Surrogate-model predictions

## film of Cu<sub>3</sub>Au (111) on rock salt-type TiN (110)
ML-estimated r2SCAN+rVV10 results
remark: this method has passed no lab check, and failed one on pairs that react
work of separation (WoS): 2.57 J m-2

## cubic SiGe (110) on tetragonal CuAlSe<sub>2</sub> (103)
ML-estimated r2SCAN+rVV10 results
work of interfacial separation: 1.43 J m-2

## film of Pd (111) on lithium niobate-type LiTaO<sub>3</sub> (11−20)
ML-estimated r2SCAN+rVV10 results
remark: this method failed a lab check: a work of adhesion's change between two substrates
work of separation (WoS): 1.16 J m-2

## monoclinic HfS<sub>3</sub> (001) on trigonal CaMg<sub>2</sub>As<sub>2</sub> (0001)
ML-estimated r2SCAN+rVV10 results
work of interfacial separation: 0.54 J m-2

## hexagonal Zr<sub>5</sub>Si<sub>3</sub> (10-10) on orthorhombic Ge<sub>2</sub>ON<sub>2</sub> (110)
ML-estimated r2SCAN+rVV10 results
remark: this method failed a lab check: work of separation
work of interfacial separation: 3.32 J m-2

## TaN (10-11) (P-6m2) on hexagonal Nb<sub>2</sub>GaC (0001)
ML-estimated r2SCAN+rVV10 results
work of interfacial separation: 4.84 J m-2

## trigonal SiTe<sub>2</sub> (0001) on rhombohedral MgCN<sub>2</sub> (11-20)
ML-estimated r2SCAN+rVV10 results
remark: this method failed a lab check: work of separation
work of interfacial separation: 0.27 J m-2

## tetragonal AgInS<sub>2</sub> (101) on tetragonal CdSiAs<sub>2</sub> (101)
ML-estimated r2SCAN+rVV10 results
work of interfacial separation: 0.57 J m-2